Estimates, from a fitted model

For each compound: ML-estimated Debye temperature [kelvin]; ML-estimated volume per atom [Å³]; ML-estimated formation enthalpy [eV/atom]; ML-estimated bulk modulus [GPa]; ML-estimated melting point [kelvin]
Ba0.42S4Sb3.32Si8.68: 270 24 -0.33 35 1038
Ti2.6Ni2Sn0.4: 380 14.5 -0.44 150 1582
W0.9Zr0.1: 350 16.4 -0.04 280 3201
ErBiPO: 200 21 -1.8 71 1465
Sn0.73In0.27Te: 190 31 -0.32 36 917
ErCuO: 320 15.0 -2.0 100 1829
Lu6MoP2: 230 23 -0.73 80 1837
Co3Mg4: 380 16.3 -0.03 75 1028
CdCuAs: 220 18.0 -0.09 78 1005
LuPtCu4: 270 14.3 -0.38 140 1478
Ta2.16Ti0.84AlC2: 510 12.9 -0.73 220 2650
Ce9Sb16F3: 220 27 -1.5 67 1589
Na4BaAs2: 260 27 -0.75 29 1155
SrRu4P12: 570 15.4 -0.64 170 1673
Au0.22Pd0.78Te2: 200 25 -0.26 63 977
Br10Hf3Zr3: 190 26 -1.5 34 1231
Cs3VZn2O6: 250 18.7 -2.1 51 1274
Ba3MgAsPdF7: 290 17.6 -3.3 62 1333
Y9I8N4O [Pmmn, no. 59]: 200 26 -1.8 39 1448
Ca4YAgGe3: 330 25 -0.74 55 1627
Ga3B4Li9: 520 13.1 -0.19 50 996
RbTiTe3Au: 140 30 -0.73 27 1026
C12H8RhN2: 290 11.0 0.11 13 589
Y1.99Bi0.01O2S: 460 16.3 -3.7 120 2394
LaP11.6Os4Se0.4: 490 15.7 -0.66 190 1872
BaRu2P2: 320 19.7 -1.0 90 1814
YbCu4Si [F-43m]: 300 14.1 -0.34 120 1313
HfIrN: 350 12.7 -1.3 300 2475
La3Ni2B1.9Br0.1N2.9: 320 14.5 -1.2 130 1802
EuCo1.98Ni0.02Si2: 330 15.6 -0.65 90 1608
S3SiC2 [P6_3/mmc, no. 194]: 210 24 -0.02 10 546
La1.9Nd0.1C2.946: 350 17.2 -0.34 90 1936